A fitted model's guesses for materials that may not exist

RbLi2NpBr6 (space group R3) / ML-r²SCAN+U / predicted minimum direct band gap 2.7 eV
Pu8Ga3Se4S (space group R-3m) / ML-r2SCAN / RMS Fermi velocity 1.2 ×10⁵ m/s
hexagonal Zr3SnC2 (space group P63/mmc, #194) / ML-r2SCAN / density of states at the Fermi energy 0.28 per eV per atom
monoclinic NbOBr (space group P21/c, #14) / ML-r2SCAN / IR intensity of the most intense mode 950 km/mol
orthorhombic Hf19Ti6In2W3 (space group Pmn21, #31) / ML-r2SCAN / ρ_calc 12 g/cc
tetragonal Ti4CoZn (space group P4/mmm, #123) / ML-r2SCAN / reflectivity at 650 nm 59 %
orthorhombic potassium tetrahydridozincate (space group Pnma, #62) / ML-r²SCAN with spin–orbit coupling / CB spin splitting 0 meV
monoclinic Ba2Sn3Bi2 (space group C2/m, #12) / ML-r²SCAN+rVV10 / ε2 at 2 eV excluding the intraband (Drude) term 19
tetragonal Hf4TiAg2Te3O8 (space group I41/amd, #141) / ML-r²SCAN+rVV10 / effective mass of electrons in the (001) plane 1.4 m₀
orthorhombic K2CuAsSe4 (space group Fddd, #70) / ML-r2SCAN / elastic modulus (E) 23 GPa
K3Dy2ErO6 (space group R-3m), at 300 K / ML-r2SCAN / percentage contribution of four-phonon processes to the scattering of heat-carrying phonons 9
RuSi4S4 (space group P1) / ML-r2SCAN / largest longitudinal piezoelectric voltage constant 15 mV m/N
tetragonal Zr12AuSn3 (space group P4/mmm, #123) / ML-r2SCAN / ε2 at 5 eV excluding the intraband (Drude) term 9
tetragonal CaPdCl4 (space group I-4m2, #119) / ML-r²SCAN shifted to the HSE06 gap / refractive index perpendicular to the c axis at 589 nm 2.0
hexagonal KSnP (space group P63mc, #186) / ML-r²SCAN and r²SCAN+rVV10 / highest polar LO phonon frequency 325 1/cm
triclinic C36H24N6O8As4Zn2 (space group P-1, #2) / ML-r²SCAN+rVV10 / energy difference between the first and second conduction bands 0.1 eV